Machine-learning estimates, not calculations

{"compound": "Cu(001) on TiSi2(010) (C49 structure)", "method": "estimated r2SCAN+rVV10", "remark": "this method has passed no lab check, and failed one on pairs that react", "interfacial work of separation [J m⁻²]": 3.14}